Please note that all values here are machine-learned estimates of the indicated method's results, not actual calculations or measurements. Some random noise has been added.

[surrogate r²SCAN] The dopant segregation energy for scandium at an interstitial site in the interfacial region of FeGe/Ge(001) (remark: an idealized interface) is -2.3 eV.
Result for a S–Ta defect pair (S_i–Ta_Si) in zinc-blende Si0.5Ge0.5 (F-43m, compositionally ordered alloy), surrogate HSE06 level, binding energy (positive if they attract) (between neutral defects): about 2.2 eV.
The surrogate r²SCAN data give the best-site segregation energy (interface minus semiconductor interior) for niobium at an interstitial site where BeCu meets SiGe(001) (remark: an idealized interface) as -1.7 eV.
[surrogate HSE06] The Eb (energy released on pairing) for neutral pair from neutral constituents for a Br substitutional complexed with a Te substitutional in Si is 2.2 eV.
The surrogate r2SCAN+rVV10 functional places the work of separation for the Au(111)/C40-type NbSi2(11-21) junction incorporating sulfur at a coverage of 0.88 ML (remark: this method has passed no lab check, and failed one on pairs that react) at 0.4 J m⁻².
The surrogate r²SCAN value of the segregation energy (negative when the best interface site is more stable than a site inside the semiconductor) for aluminum on a host lattice site at the junction of VGe2 and Si(110) (remark: an idealized interface) is -1.1 eV.
At the surrogate r²SCAN level, the work of separation after relaxation for Rh(111) bonded to lithium niobate-type LiTaO3(10-10) with a sheet density of 7.1e14 fluorine atoms per cm² in between (remark: not checked against measurements) is 1.1 J m⁻².
Entry for one sodium atom in an interstitial position added to a monovacancy with three Te substituted in its first shell in diamond-cubic Ge: surrogate HSE06 incremental binding energy (separate cluster and interstitial minus the combined complex, all neutral) = 0.76 eV.
In the surrogate HSE06 description of As on O's site next to interstitial Na in theta-Al2O3 (C2/m), the binding energy of the complex for neutral defects (positive if bound) is about 3.8 eV.
